Predictions of a model fitted to DFT for real and hypothetical materials:

We ran ML-r²SCAN on Ti₀.₇₇Bi₀.₂₃O₁.₈₈₅ glass (remark: a learned potential made the glass) and found that its static relative permittivity εr is 32.8.

We ran ML-r²SCAN on a neutral missing Zn atom (v_Zn) in AgAsTe₄Zn₂ (I4̄2m, tetragonal) (μ_Zn at the Zn-rich limit) and found that its formation energy E_f is 1.48 eV.

When SiMgOxNy glass (Si:Mg = 72:28, O:N = 63:37) is calculated with ML-r²SCAN (remark: a learned potential made the glass), the estimated gap with tail states is 3.39 eV.

We ran ML-r2SCAN+rVV10 on the (001) facet of C₂H₆P₂S₆ (P2₁/c, monoclinic) and found that its IP is 5.97 eV.

We ran ML-GGA-PBEsol on the (001) facet of radium niobium oxide Ra₄Nb₂₅O₄₀ (P2/m, monoclinic) and found that its work function Φ is 4.35 eV.

We ran ML-r2SCAN+rVV10 on a Mn5Si3-type Y₅Si₃(0001)/hexagonal ZnO(112̄0) stack (remark: this method failed a lab check) and found that its work of separation is 2.83 J m⁻².

We ran ML-r²SCAN on intermetallic Ca₃Co₂Sn₇ (Cmmm, orthorhombic) and found that its bulk modulus is 59 GPa.

When the (113) surface of Sc2ZrPd (P4/mmm) is calculated with an ML model of the study of adsorption in HSE06+D4 (starting from r2SCAN's structures), the HSE06-D4 Ead of Cl is -3.26 eV.